# Values estimated by a neural network for materials that may not exist (not first-principles results)

ML-r²SCAN run on orthorhombic Ga3Co5 (Cmmm) finished: interband ε2 (1.25 eV) = 24.3